However they are worded, all statements below give machine-learned estimates of the named method's results, not calculations or measurements. Some random noise has been added.

With the ML-r2SCAN+rVV10 functional, the relaxed work of separation (impurity left on the energetically preferred surface) for the Pd(001)/rutile-type IrO2(110) boundary decorated with 8.0e14 atoms/cm² of Cl (remark: this method has passed no lab check, and failed one on pairs that react) works out to 1.3 J/m2.
For the work of adhesion (energy per area to part the interface into relaxed surfaces, leaving the impurity where the energy is lower) of the TiN(001)-on-Ti-ended Ti3AlC2(0001) (312 MAX structure) interface carrying a sheet density of 2.1e14 H atoms per cm² (remark: not checked against measurements), ML-r2SCAN yields 1.88 J/m2.
Method: ML-r2SCAN+rVV10; property: relaxed film-substrate work of separation; structure: the Cu(111)/paratellurite-type TeO2(101) boundary decorated with 8.1 atoms of F per square nanometre (remark: this method failed a lab check: a work of adhesion's change between two substrates); value: 0.5 J/m2.
As for Nb(110) on Nb2O5(111) (B-type pentoxide structure) with 4.0e14 atoms/cm² of O where the two meet (remark: not checked against measurements), the work of separation (relaxed, with the impurity staying on whichever surface gives the lower energy) with ML-r2SCAN comes out at about 1.2 J/m2.
For rhombohedral perovskite-type LaAlO3(11-20) covered first with 8.7 atoms of O per square nanometre and then with TiN(001) (remark: this method failed a lab check: a work of adhesion's change between two substrates), ML-r2SCAN+rVV10 gives the work of separation (relaxed, with the impurity staying on whichever surface gives the lower energy) as 1.6 J/m2.
Property: relaxed work of adhesion; system: a layer of Cr(110) on a substrate of baddeleyite-type ZrO2(111) with a sheet density of 4.0e14 N atoms per cm² sandwiched between them (remark: not checked against measurements); ML-r2SCAN value: about 1.4 J/m2.
Entry for Rh(001) on LiNbO3(11-20) (lithium niobate structure) with 3.7 S atoms per square nanometre between them (remark: this method failed a lab check: a work of adhesion's change between two substrates): ML-r2SCAN+rVV10 relaxed adhesion energy (work per area to split the interface, minimized over which surface keeps the impurity) = about 0.4 J/m².
The ML-r2SCAN prediction for the work of separation (relaxed separated slabs minus the joined interface, per unit area, with the impurity on its preferred side) of the Tl(0001)/lithium metasilicate-type Li2SiO3(100) boundary decorated with 1.3e15 atoms/cm² of P (remark: not checked against measurements) is about 0.1 J/m2.
The entry for the Mg(0001)-on-W-ended tungsten carbide-type WC(0001) interface carrying H at a coverage of 1 ML (remark: not checked against measurements) records the ML-r2SCAN separation energy per unit area (after relaxation, impurity kept on the side that minimizes the energy) as 1.8 J/m2.
With ML-r2SCAN, the work of separation after relaxation for the Pt(001)/LiNbO3(11-20) (lithium niobate structure) boundary decorated with C at a coverage of 1/4 ML (remark: not checked against measurements) is 0.59 J/m².
Entry for fluorite-type SrF2(110) coated with Ru(0001), with N impurities at 4.3e14 cm⁻² at the boundary (remark: not checked against measurements): ML-r2SCAN relaxed adhesion energy (work per area to split the interface, minimized over which surface keeps the impurity) = 0.2 J/m².
Evaluating the work of separation (relaxed, with the impurity staying on whichever surface gives the lower energy) for rutile-type TiO2(110) coated with Rh(111), with S impurities at 7.8e14 cm⁻² at the boundary (remark: not checked against measurements) with ML-r2SCAN gives 0.0 J/m².
The ML-r2SCAN+rVV10 functional places the impurity-modified work of separation for the Tl(0001)-on-polar orthorhombic hafnia-type HfO2(210) interface carrying C at a coverage of 1.33 ML (remark: this method failed a lab check: a work of adhesion's change between two substrates) at 1.0 J/m².
